These calculated values have been blurred a little, so none is exact.

At the approximate DFT-r2SCAN level, the highest transition-state energy among solute hops for vacancy-mediated platinum diffusion on the molybdenum sublattice in bcc molybdenum (Im-3m) is about 1.0 eV.
Estimated upper-bound estimate of the three-dimensional migration energy barrier for H migration by the interstitial mechanism in TiO2 (P42/mnm, rutile, charge +1) (remark: The test that the top is a first-order saddle didn't settle) (approximate DFT-r2SCAN): about 1.09 eV.
In the approximate DFT-r2SCAN description of substitutional Pb on Ge or Si sites at the Si0.5Ge0.5/Ge(001) interface (1.55×10¹⁴ per cm²) (remark: the alloy is an ordered stand-in), the interface segregation energy E_seg with respect to bulk Ge is 0.04 eV.
Estimated hole Schottky barrier for BeCu in contact with GaN(0001) (remark: this method failed its lab check) (approximate r²SCAN with HSE06 band edges): about 3.0 eV.
